Values estimated by a neural network for materials that may not exist.

Calculations on MgCdSi2P4 in I-4 with ML-r2SCANh (remark: without LO-TO splitting) yield a highest optical phonon frequency at Γ of 488 cm^-1.
With ML-r2SCAN+rVV10, we obtain for Zn(0001) on TiC(001) (rock salt structure) (remark: this method failed a lab check) a separation work of 1.53 J m-2.
Calculations on Fe3Ir on amorphous HfSiO4 with ML-r2SCAN (remark: a learned potential made the glass) yield a W_sep (unrelaxed) of 1.49 J m-2.
With ML-r2SCAN with HSE06 band edges, we obtain for AlN (0001) covered by Ho (remark: this method failed a lab check; 4f levels left out) an n-type barrier height of 2.06 eV.